## BaLuCo4O7 [Cc, No. 9]
ML-r2SCAN+U results
effective hole mass: 7.3 m_e

## Si0.52Al0.48O0.95N0.54 glass
ML-r2SCAN with HSE06's shift results
remark: a learned potential made the glass; this method failed a lab check
estimated Tauc bandgap Eg: 5.29 eV

## LaMg3Si2(10-1) surface [C2/m, No. 12]
ML-RPBE results
adsorption energy of NH calculated with the RPBE functional: -0.73 eV

## In5Bi3 [Cmmm]
ML-r2SCAN+rVV10 results
plasma frequency ωp: 6.61 eV

## ThOS(001) on top of cubic CdSe(110)
ML-r2SCAN+rVV10 with HSE06 band edges results
valence band offset of ThOS with respect to CdSe: -0.69 eV

## Li2Ca2VPO8 [P21, No. 4], at 300 K
ML-r2SCAN+U results
lattice thermal conductivity κl in the absence of isotopic disorder: 2.26 W/mK

## Ac2OSe2 [Ibam, No. 72]
ML-r2SCAN+rVV10 results
bulk modulus B0: 69 GPa

## Si0.7Y0.3O0.59N0.84 glass
ML-DFT (r2SCAN) results
remark: a learned potential made the glass
DC dielectric constant: 11.6